Estimated by a model fitted to DFT

H-phase Ti2AlN(0001)/orthorhombic RuGa2(001) interface | ML-predicted r2SCAN+rVV10 (remark: this method failed a lab check: work of separation) | ideal work of separation (W_sep) 4.5 J/m²
tetragonal Zr9S2(001)/body-centered cubic Ta(100) interface | ML-predicted r2SCAN+rVV10 | ideal work of separation (W_sep) 3.89 J/m²
3C-Ag(100)/cubic ScAuSn(100) interface | ML-predicted r2SCAN+rVV10 (remark: this method failed a lab check: work of separation) | ideal work of separation (W_sep) 1.92 J/m²
cubic Co2MnSi(111)/hexagonal C(0001) interface | ML-predicted r2SCAN+rVV10 | ideal work of separation (W_sep) 1.04 J/m²
orthorhombic BaPd(111)/NaCl-type InTe(111) interface | ML-predicted r2SCAN+rVV10 | ideal work of separation (W_sep) 1.28 J/m²
orthorhombic CaSnO3(100)/cubic AlAs(110) interface | ML-predicted r2SCAN+rVV10 | ideal work of separation (W_sep) 1.98 J/m²
Pm-3m PdCu3(100) on R-3m Bi2Se3(0001) | ML-predicted r2SCAN+rVV10 (remark: this method failed a lab check: work of separation) | ideal work of separation (W_sep) 1.21 J/m²
hexagonal Re(0001)/monoclinic Y2SiO5(11-1) interface | ML-predicted r2SCAN+rVV10 (remark: this method failed a lab check: work of separation) | ideal work of separation (W_sep) 1.25 J/m²
cubic ZrOS(100)/cubic SrO(100) interface | ML-predicted r2SCAN+rVV10 | ideal work of separation (W_sep) 1.52 J/m²
Nowotny–Juza LiZnP(110)/cubic MgTe2(110) interface | ML-predicted r2SCAN+rVV10 | ideal work of separation (W_sep) 0.8 J/m²
tetragonal CaMoO4(001)/tetragonal SrMoO4(001) interface | ML-predicted r2SCAN+rVV10 | ideal work of separation (W_sep) 1.4 J/m²
Ag(001)/OsB2(210) interface | ML-predicted r2SCAN+rVV10 (remark: this method has passed no lab check, and failed one on pairs that react) | separation work 2.19 J/m²
hexagonal Sc5Si3(10-10)/mullite-type Bi2Al4O9(010) interface | ML-predicted r2SCAN+rVV10 (remark: this method failed a lab check: work of separation) | ideal work of separation (W_sep) 2.74 J/m²
cubic PrN(100)/cubic RbI(100) interface | ML-predicted r2SCAN+rVV10 | ideal work of separation (W_sep) 0.34 J/m²
orthorhombic GeSe(100)/tetragonal MgF2(101) interface | ML-predicted r2SCAN+rVV10 | ideal work of separation (W_sep) 0.3 J/m²
cubic CoGa(110)/C49 HfGe2(021) interface | ML-predicted r2SCAN+rVV10 | ideal work of separation (W_sep) 2.42 J/m²
cubic HfRu(111)/hexagonal Al5C3N(0001) interface | ML-predicted r2SCAN+rVV10 (remark: this method failed a lab check: work of separation) | ideal work of separation (W_sep) 2.45 J/m²
Sb(0001)/MoSi2(110) interface | ML-predicted r2SCAN+rVV10 (remark: this method has passed no lab check, and failed one on pairs that react) | separation work 1.29 J/m²
face-centered cubic Pt(100)/oP10-CrB4(101) interface | ML-predicted r2SCAN+rVV10 | ideal work of separation (W_sep) 4.65 J/m²
body-centered cubic Mo(110)/orthorhombic PtF4(110) interface | ML-predicted r2SCAN+rVV10 (remark: this method failed a lab check: work of separation) | ideal work of separation (W_sep) 4.28 J/m²
hexagonal NbN(10-10)/B1 LuN(100) interface | ML-predicted r2SCAN+rVV10 (remark: this method failed a lab check: work of separation) | ideal work of separation (W_sep) 1.59 J/m²
3C-Ag(100)/orthorhombic IrGe(011) interface | ML-predicted r2SCAN+rVV10 | ideal work of separation (W_sep) 2.04 J/m²
fcc Cu(110)/A15 Nb3Au(100) interface | ML-predicted r2SCAN+rVV10 | ideal work of separation (W_sep) 3.74 J/m²
R-3m PdCoO2(01-12) on Fm-3m Au(100) | ML-predicted r2SCAN+rVV10 | ideal work of separation (W_sep) 1.61 J/m²
P-6m2 MoC(10-11) on I4/mmm Gd2BiO2(001) | ML-predicted r2SCAN+rVV10 | ideal work of separation (W_sep) 3.04 J/m²
orthorhombic Mo2C(010)/monoclinic Nb6C5(11-1) interface | ML-predicted r2SCAN+rVV10 | ideal work of separation (W_sep) 4.66 J/m²
face-centered cubic Pt(110)/cubic Ca3SnO(110) interface | ML-predicted r2SCAN+rVV10 (remark: this method failed a lab check: work of separation) | ideal work of separation (W_sep) 3.04 J/m²
Pbcn Mo2C(111) on Pm-3m TbMg(100) | ML-predicted r2SCAN+rVV10 | ideal work of separation (W_sep) 3.45 J/m²
cubic FeCo(110)/tetragonal PtS(110) interface | ML-predicted r2SCAN+rVV10 (remark: this method failed a lab check: work of separation) | ideal work of separation (W_sep) 2.6 J/m²
tetragonal Cr5B3(101)/defect chalcopyrite ZnAl2Se4(100) interface | ML-predicted r2SCAN+rVV10 (remark: this method failed a lab check: work of separation) | ideal work of separation (W_sep) 1.76 J/m²
bct In(001)/cubic LuPd(100) interface | ML-predicted r2SCAN+rVV10 | ideal work of separation (W_sep) 2.62 J/m²
tetragonal Pt2Si(112)/tetragonal CdSiAs2(110) interface | ML-predicted r2SCAN+rVV10 (remark: this method failed a lab check: work of separation) | ideal work of separation (W_sep) 1.86 J/m²